ML-r²SCAN gives Al4AuCuY2 [#38] a minimum unscreened plasma energy over polarizations of 2.64 eV. ML-r²SCAN predicts that Co2Ge [P4/nmm] has a highest magnetic moment on any atom of 1.82 μB.